{"formula": "La3AgSe2", "sg": "P-3m1", "xc": "ML-r2SCAN+rVV10", "solar absorptance αs (opaque) [%]": 49.4}